| Crystal | Space group | Case | Functional | Remark | Result |
|---|---|---|---|---|---|
| RbCuThSe3 | Cmcm | - | ML-HSEsol | - | formation enthalpy -1.56 eV atom⁻¹ |
| SrGeP2 | C2 | Ga replacing Ge | ML-DD-RSH-CAM | further charges may be stable | (0/−) charge transition level above the VBM 0.11 eV |
| interface between La5Si3 and diamond(111) | - | - | ML-r2SCAN with HSE06 band edges | this method failed a lab check | electron barrier height 3.99 eV |
| amorphous Ti44As41Mg15 oxide | - | - | an ML model of a learned potential | - | ρ 3.90 g/cm^3 |